ML-RPBE gives the (100) surface of tetragonal Na2CaOs4P4 (space group No. 139) a N adsorption energy (RPBE) of -0.48 eV.

ML-RPBE predicts that the (100) surface of tetragonal Rh4Y3Sb (space group No. 139) has a H adsorption energy (RPBE) of -0.59 eV.

an ML model of the study of adsorption in HSE06 (starting from r2SCAN's structures) gives the (11-21) surface of hexagonal LaRhBi (space group No. 189) a ΔE_H* (HSE06) of -0.64 eV.

an ML model of the study of adsorption in HSE06+D4 (starting from r2SCAN's structures) gives the (110) surface of tetragonal La5S4 (space group No. 87) a ΔE_ads of H (HSE06-D4) of -0.87 eV.

ML-r²SCAN gives the (010) surface of orthorhombic La3CAs (space group No. 63) a ΔE_H2O* (r2SCAN) of -0.92 eV.

an ML model of the study of adsorption in HSE06+D4 (starting from r2SCAN+rVV10's structures) gives the (010) surface of orthorhombic Ga2AlSb3 (space group No. 31) a ΔE_ads of S (HSE06-D4) of -0.16 eV.

ML-RPBE gives the (0001) surface of trigonal Mn5Si3Sn5Ge3N2 (space group No. 156) an O adsorption energy (RPBE) of 1.00 eV.

ML-RPBE predicts that the (001) surface of Ba2Sr4Mn3O9 (space group C2/m) has a H adsorption energy (RPBE) of -0.12 eV.

an ML model of the study of adsorption in HSE06+D4 (starting from r2SCAN's structures) predicts that the (100) surface of cubic Y4NiZn (space group No. 216) has a ΔE_ads(H2O) at the HSE06-D4 level of -1.13 eV.

ML-r²SCAN gives the (001) surface of tetragonal SnTe4 (space group No. 124) a N adsorption energy (r2SCAN) of 2.12 eV.

an ML model of the study of adsorption in HSE06 (starting from r2SCAN's structures) predicts that the (001) surface of ZrGe (space group P4/nmm) has a ΔE_H* (HSE06) of 0.11 eV.

an ML model of the study of adsorption in HSE06+D4 (starting from r2SCAN's structures) gives the (113) surface of orthorhombic In7Si4Ni2Ge (space group No. 42) a ΔE_ads(OH) at the HSE06-D4 level of -0.75 eV.

ML-RPBE predicts that the (112) surface of tetragonal Rh2ZrSn (space group No. 139) has a RPBE E_ad(CO) of -1.27 eV.

ML-r²SCAN predicts that the (001) surface of monoclinic Sr3Sn7Ir4 (space group No. 12) has a F adsorption energy (r2SCAN) of -1.69 eV.

an ML model of the study of adsorption in HSE06+D4 (starting from r2SCAN's structures) gives the (102) surface of tetragonal BiZn2InS4 (space group No. 121) a ΔE_ads of N (HSE06-D4) of 1.63 eV.

an ML model of the study of adsorption in HSE06 (starting from r2SCAN's structures) gives the (0001) surface of rhombohedral SrSc2Cu9 (space group No. 166) a HSE06 adsorption energy of HCOO of -2.86 eV.

an ML model of the study of adsorption in HSE06 (starting from r2SCAN's structures) predicts that the (331) surface of cubic Li2CuGe (space group No. 216) has a HSE06 adsorption energy of HCOO of -2.62 eV.

an ML model of the study of adsorption in HSE06+D4 (starting from r2SCAN's structures) predicts that the (110) surface of cubic In32GeSb30Te (space group No. 215) has a ΔE_ads(CO) at the HSE06-D4 level of -0.46 eV.

an ML model of the study of adsorption in HSE06 (starting from r2SCAN's structures) predicts that the (11-26) surface of AlMo4N5 (space group R3m) has a HSE06 adsorption energy of CO of -1.86 eV.

ML-r²SCAN gives the (310) surface of monoclinic La4RuSi (space group No. 15) a F adsorption energy (r2SCAN) of -3.15 eV.

an ML model of the study of adsorption in HSE06+D4 (starting from r2SCAN's structures) predicts that the (001) surface of LaCa6Sn (space group P4/mmm) has a ΔE_ads of H (HSE06-D4) of -0.94 eV.

ML-RPBE predicts that the (01-18) surface of rhombohedral Hf12Al2Zn2PdRu (space group No. 160) has a N adsorption energy (RPBE) of -2.97 eV.

ML-r²SCAN predicts that the (001) surface of Cr5B4 (space group Pmmn) has a ΔE_CO* (r2SCAN) of -2.64 eV.

an ML model of the study of adsorption in HSE06+D4 (starting from r2SCAN's structures) predicts that the (21-30) surface of hexagonal Ta2ON2 (space group No. 194) has a ΔE_ads of H (HSE06-D4) of -1.25 eV.

ML-RPBE predicts that the (101) surface of tetragonal Rh2NiPt (space group No. 139) has a RPBE E_ad(CO) of -1.75 eV.

ML-RPBE predicts that the (31-2) surface of monoclinic Pd4AuB (space group No. 12) has a H adsorption energy (RPBE) of -0.26 eV.

ML-RPBE predicts that the (001) surface of orthorhombic La2Cu2Pt (space group No. 71) has a H adsorption energy (RPBE) of -0.45 eV.

an ML model of the study of adsorption in HSE06+D4 (starting from r2SCAN's structures) predicts that the (0001) surface of trigonal InSiTe3 (space group No. 162) has a ΔE_ads(CO) at the HSE06-D4 level of -0.17 eV.

an ML model of the study of adsorption in HSE06+D4 (starting from r2SCAN's structures) gives the (010) surface of triclinic C9H18B10 (space group No. 2) a ΔE_ads of N (HSE06-D4) of 1.92 eV.

an ML model of the study of adsorption in HSE06 (starting from r2SCAN's structures) gives the (0001) surface of La2Ni7 (space group R-3m) a ΔE_H* (HSE06) of -0.83 eV.

ML-r²SCAN gives the (11-20) surface of hexagonal Ni3As (space group No. 185) a H adsorption energy (r2SCAN) of -0.70 eV.

ML-RPBE predicts that the (001) surface of NiTe2O7 (space group P21) has a Cl adsorption energy (RPBE) of 0.57 eV.